Surrogate-model predictions (not first-principles results):

## Pm-3m ScRh3(111) on P21/c La2SiO5(010)
ML-r2SCAN+rVV10 with HSE06 band edges results
remark: this method failed a lab check
electron barrier height: 2.4 eV

## Fm-3m ZrN (100) on R-3c InF3 (01-12)
ML-r2SCAN+rVV10 with HSE06 band edges results
remark: this method failed a lab check
electron barrier height: 0.2 eV

## Fm-3m Au (111) on P-3m1 BaMg2Sb2 (0001)
ML-r2SCAN+rVV10 with HSE06 band edges results
remark: this method failed a lab check
electron barrier height: 0.6 eV

## Pnma Cr3C (001) on P-4m2 CdZnTe2 (100) [zincblende (110)]
ML-r2SCAN+rVV10 with HSE06 band edges results
remark: this method failed a lab check
electron barrier height: 0.3 eV

## Fm-3m Co2MnSi(111) on F-43m ZnS(110), fit 2
ML-r2SCAN+rVV10 with HSE06 band edges results
remark: this method failed a lab check
electron barrier height: 1.3 eV

## P6/mmm TaB2 (0001) on Fd-3m ZnAl2S4 (110)
ML-r2SCAN+rVV10 with HSE06 band edges results
remark: this method failed a lab check
electron barrier height: 1.0 eV

## I4_1/amd YSi2 (103) on P6_3/mmc BaAgSb (0001)
ML-r2SCAN+rVV10 with HSE06 band edges results
remark: this method failed a lab check
electron barrier height: 0.8 eV

## Fd-3m TiW (110) [bcc (110)] on Fm-3m CdF2 (110)
ML-r2SCAN+rVV10 with HSE06 band edges results
remark: this method failed a lab check
electron barrier height: 0.0 eV

## Pm-3m ThTe(100) on F-43m GaSb(110)
ML-r2SCAN+rVV10 with HSE06 band edges results
remark: this method failed a lab check
electron barrier height: 0.5 eV

## Pm-3m SrHg (110) on P4mm PbTiO3 (100)
ML-r2SCAN+rVV10 with HSE06 band edges results
remark: this method failed a lab check
electron barrier height: 0.2 eV

## P6_3/mmc PtSb (10-10) on F-43m BN (110)
ML-r2SCAN+rVV10 with HSE06 band edges results
remark: this method failed a lab check
electron barrier height: 2.7 eV

## P-3m1 TiSe2 (0001) on Pnma CaZrO3 (001)
ML-r2SCAN+rVV10 with HSE06 band edges results
remark: this method failed a lab check
electron barrier height: 3.9 eV

## Fm-3m HoAs (100) on P-3m1 BaMg2As2 (0001)
ML-r2SCAN+rVV10 with HSE06 band edges results
remark: this method failed a lab check; 4f levels left out
electron barrier height: 0.9 eV

## P6_222 NbGe2 (0001) on I-42m Cu2ZnSiTe4 (001)
ML-r2SCAN+rVV10 with HSE06 band edges results
remark: this method failed a lab check
electron barrier height: 0.4 eV

## P-3m1 HfTe2 (0001) on I4_1/a CaWO4 (101)
ML-r2SCAN+rVV10 with HSE06 band edges results
remark: this method failed a lab check
electron barrier height: 3.6 eV

## Fm-3m Pt(100) on Pbca ZnSb(010)
ML-r2SCAN+rVV10 with HSE06 band edges results
remark: this method failed a lab check
electron barrier height: 0.6 eV

## I4/mmm TiAl3 (101) on R-3m Al4C3 (0001)
ML-r2SCAN+rVV10 with HSE06 band edges results
remark: this method failed a lab check
electron barrier height: 0.7 eV

## Pmmn Cu3Al (100) on P4_2/mnm ZnF2 (101)
ML-r2SCAN+rVV10 with HSE06 band edges results
remark: this method failed a lab check
electron barrier height: 1.5 eV

## R-3m Y2C(10-14) on I-42d CuAlSe2(101)
ML-r2SCAN+rVV10 with HSE06 band edges results
remark: this method failed a lab check
electron barrier height: 0.6 eV

## I4/mmm TiAl3(101) on I41/amd TaBO4(110)
ML-r2SCAN+rVV10 with HSE06 band edges results
remark: this method failed a lab check
electron barrier height: 0.9 eV

## P63/mmc AuSn(10-10) on P-3m1 CaZn2As2(0001), fit 3
ML-r2SCAN+rVV10 with HSE06 band edges results
remark: this method failed a lab check
electron barrier height: 1.0 eV

## P6_3/mmc V2AlC (0001) on Cmcm KCuO2 (010)
ML-r2SCAN+rVV10 with HSE06 band edges results
remark: this method failed a lab check
electron barrier height: 1.6 eV

## Fm-3m Al (111) on I-42d PtInTe2 (110)
ML-r2SCAN+rVV10 with HSE06 band edges results
remark: this method failed a lab check
electron barrier height: 0.2 eV

## Pm-3m TiRe (111) on F-43m CdSe (110), fit 3
ML-r2SCAN+rVV10 with HSE06 band edges results
remark: this method failed a lab check
electron barrier height: -0.3 eV